Machine-learning estimates, not calculations

| Crystal | Theory | Remark | Work of separation [J/m²] |
|---|---|---|---|
| I41/amd YSi2(001) on I4/mmm Th2N2Te(101) | estimated r²SCAN+rVV10 | this method failed a lab check: work of separation | 1.23 |
| TaIrTe<sub>4</sub>(001)/Li<sub>3</sub>N(11-20) interface | estimated r²SCAN+rVV10 | this method failed a lab check: work of separation | 0.98 |